ML-r2SCAN predicts that monoclinic Zr$_9$Li$_2$C$_6$O$_6$ (C2/m, No. 12) has a formation energy of -2.0 eV atom⁻¹.
ML-r2SCAN predicts that hexagonal AgCo$_3$Al$_{20}$ (P6$_3$/mcm, No. 193) has a bare plasma frequency ω$_{pl}$ of 3.6 eV.
ML-r²SCAN+rVV10 with HSE06 band edges gives monolayer BiOI on Ti(10-11) (remark: this method failed a lab check) a Φ$_{Bn}$ of -0.7 eV.
ML-r²SCAN+rVV10 gives tetragonal YSr$_4$Se$_5$(110) (I4/m, No. 87) a vacuum work function of 2.1 eV.
ML-r2SCAN gives cubic Ba$_3$B$_2$N$_4$ (Pm-3m, No. 221) a bulk modulus B$_0$ of 69 GPa.
ML-HSE06 predicts that triclinic Ti$_{11}$SrO$_{20}$ (P-1, No. 2) has an estimated E$_g$ of 1.3 eV.
ML-r²SCAN+rVV10 with HSE06 band edges predicts that V$_2$AlC(0001) on top of LiOH(001) (remark: this method failed a lab check) has a Φ$_{Bn}$ of 1.3 eV.
ML-r²SCANh gives orthorhombic CrSi$_{11}$O$_{25}$ (Fddd, No. 70) an optical dielectric constant of 2.3.
ML-r2SCAN gives orthorhombic TaSiO$_4$ (Amm2, No. 38) a shear modulus of 82 GPa.
ML-r2SCAN gives rhombohedral PdNiO$_3$ (R-3, No. 148) (remark: without LO-TO splitting) a maximum zone-center phonon frequency (no LO-TO splitting) of 614 cm^-1.
ML-r2SCAN predicts that trigonal Ru$_3$WSc$_2$ (P-3m1, No. 164) has a bare plasma frequency ω$_{pl}$ of 3.6 eV.
ML-r2SCAN predicts that orthorhombic FeAc$_2$AsP$_3$ (P2$_1$2$_1$2$_1$, No. 19) has a formation energy of -1.0 eV atom⁻¹.
an ML model of the study of adsorption in HSE06 (starting from r²SCAN's structures) gives cubic RuZr$_7$N$_8$(100) (Fm-3m, No. 225) an E$_{ad}$ of H using HSE06 of -0.9 eV.
ML-r2SCAN gives amorphous cobalt-iron-nickel-tantalum alloy (42 at.% Co, 36 at.% Fe, 15 at.% Ni and 7 at.% Ta) (remark: a learned potential made the glass; the modulus is about 15% above a fully relaxed glass's) an E-modulus of 157 GPa.
ML-r2SCAN predicts that monoclinic AgIr$_2$La$_2$ (C2/c, No. 15) has a bare plasma frequency ω$_{pl}$ of 2.5 eV.
ML-r²SCAN+rVV10 gives orthorhombic Tl$_2$Y$_3$P$_3$Se$_3$S (Pnma, No. 62) a formation energy of -1.4 eV atom⁻¹.